Task: estimate the ML-r2SCAN+rVV10 with HSE06 band edges result for the cubic Nb3Ge(100)/rhombohedral InSe(0001) interface (remark: this method failed a lab check).
Answer: hole barrier 0.4 eV